ML estimates for real and hypothetical materials (not first-principles results):

When Sr₅Ge₃N in P6₃/mcm, hexagonal is calculated with ML-r2SCAN, the incompressibility K is 42 GPa.
When Pt2Pd2Zn in P4/mbm is calculated with ML-r2SCAN, the incompressibility K is 204 GPa.
We ran ML-r2SCAN on Ti19Nb5Ga4Ni6 in P-4m2 and found that its incompressibility K is 147 GPa.
We ran ML-r2SCAN on Hf₂GaN in P6₃/mmc, hexagonal and found that its incompressibility K is 170 GPa.
We ran ML-r2SCAN on ScBi(SbO₄)₂ in P1̄, triclinic and found that its incompressibility K is 151 GPa.
When Mn₂Ag₁₃ in P1̄, triclinic is calculated with ML-r2SCAN, the incompressibility K is 101 GPa.
When Ti₃Zn₂Al₂ in I4/mmm, tetragonal is calculated with ML-r2SCAN, the incompressibility K is 114 GPa.
We ran ML-r2SCAN on Ca₂Mn₃In₄Ir in P6̄, hexagonal and found that its incompressibility K is 62 GPa.
We ran ML-r2SCAN+rVV10 on HfTiTe₃ in P2₁/m, monoclinic and found that its incompressibility K is 49 GPa.
We ran ML-r2SCAN+rVV10 on P₃H₉C₈Cl₂F₄ in P4mm, tetragonal and found that its incompressibility K is 14 GPa.
When Ru2O5 in C2/c is calculated with ML-r2SCAN, the incompressibility K is 169 GPa.
We ran ML-r2SCAN on Cr₂MoTi in Imm2, orthorhombic and found that its incompressibility K is 134 GPa.
We ran ML-r2SCAN+U on BaCrO₃ in P6₃/mmc, hexagonal and found that its incompressibility K is 144 GPa.
We ran ML-r2SCAN on La₂CoSb in P2₁/m, monoclinic and found that its incompressibility K is 51 GPa.
When LaRhCuAs₂ in P4/nmm, tetragonal is calculated with ML-r2SCAN, the incompressibility K is 120 GPa.
When HgTi₅S₈ in C2/m, monoclinic is calculated with ML-r2SCAN, the incompressibility K is 56 GPa.
When La₂NiRhGa₄ in Amm2, orthorhombic is calculated with ML-r2SCAN, the incompressibility K is 84 GPa.
We ran ML-r2SCAN on Mg2Rh3Bi in P-3m1 and found that its incompressibility K is 139 GPa.
We ran ML-r2SCAN on La₃Cu₂Ga₇ in Cmmm, orthorhombic and found that its incompressibility K is 75 GPa.
When Ba₃SbP in Cmmm, orthorhombic is calculated with ML-r2SCAN+rVV10, the incompressibility K is 29 GPa.
When Ba₃(BO₃)₂ in Pnnm, orthorhombic is calculated with ML-r2SCAN, the incompressibility K is 64 GPa.
We ran ML-r2SCAN+rVV10 on Al₂C in R3̄m, rhombohedral and found that its incompressibility K is 120 GPa.
We ran ML-r2SCAN on MgZrZn in I4mm, tetragonal and found that its incompressibility K is 75 GPa.
We ran ML-r2SCAN on Mn3Zn3Ge in Imm2 and found that its incompressibility K is 86 GPa.